At the ML-r2SCAN + SOC level, HgZnTe2 (Pmn2_1) shows a VB spin splitting of 0.07 meV.
At the ML-r2SCAN + SOC level, ZnCrON2 (Pmc2_1) shows a VB spin splitting of 0.25 meV.
At the ML-r2SCAN + SOC level, Sb2O2(SeO4) (I4_1/acd) shows a VB spin splitting of 0.00 meV.
At the ML-r2SCAN + SOC level, C7H14ClNO2 (P2_1/m) shows a VB spin splitting of 0.00 meV.
According to ML-r2SCAN + SOC, Cs2SrCdI6 (R3) has a VB spin splitting of 1.29 meV.
According to ML-r2SCAN + SOC, BaSrAg4Ge2Te4S4 (C2/m) has a VB spin splitting of 0.01 meV.
According to ML-r2SCAN + SOC, K2SiTe3O12 (R-3m) has a VB spin splitting of 0.00 meV.
At the ML-r2SCAN + SOC level, Ba2AcCu2Se5 (C2/m) shows a VB spin splitting of 0.00 meV.